At the ML-PBE0 level, monoclinic Ti₂YKO₆ [P2₁/m, No. 11] shows a high-frequency relative permittivity of 3.85. According to ML-HSE06, orthorhombic CuNa₂As [Cmcm, No. 63] has a high-frequency relative permittivity of 8.3. At the ML-HSE06 level, La2InAsO7 [Imma] shows a high-frequency relative permittivity of 4.06. According to ML-r2SCAN, orthorhombic TiCeO₂N [Pnma, No. 62] has a high-frequency relative permittivity of 9.6. According to ML-r2SCAN and r2SCAN+rVV10, trigonal K₃ScP₂O₈ [P3̄m1, No. 164] has a high-frequency relative permittivity of 2.76. According to ML-HSE06, SrZnAs2O7 [P21/c] has a high-frequency relative permittivity of 2.95. At the ML-HSE06 level, monoclinic Zn₃OF₅ [C2/m, No. 12] shows a high-frequency relative permittivity of 2.43. At the ML-HSE06 level, Na2Al2TeS3 [C2] shows a high-frequency relative permittivity of 4.08. At the ML-HSE06 level, trigonal HfAgNaF₆ [P3̄1c, No. 163] shows a high-frequency relative permittivity of 2.09. According to ML-r2SCAN, monoclinic BiIn₄Al₄Sb₃P₁₂ [C2, No. 5] has a r2SCAN electronic dielectric constant of 11.1. According to ML-HSE06, rhombohedral CrTeO₆ [R3̄, No. 148] has a high-frequency relative permittivity of 6.46. According to ML-HSE06, monoclinic Er₃TbS₆ [P2₁/m, No. 11] has a high-frequency relative permittivity of 6.06.